Learned estimates of DFT results for real and hypothetical materials

Within ML-r2SCAN+rVV10, monoclinic C12H19At3O4 (Pc) is found to have a hole mass of 4 m_e.

Within ML-r2SCAN with HSE06 band edges, PtTe2 on Ga2AsSb(110) (remark: this method failed a lab check) is found to have an electron barrier of 0.3 eV.